Machine-learning estimates, not calculations

When cubic RuSi(100) on a monoclinic TiS3(10-1) substrate is calculated with surrogate r²SCAN+rVV10, the work of separation is 1.56 J m⁻². When β-Mn-type Mo3Al2C(100) on an orthorhombic Ba2ZnAs2(010) substrate is calculated with surrogate r²SCAN+rVV10 (remark: this method failed a lab check: work of separation), the work of separation is 1.78 J m⁻².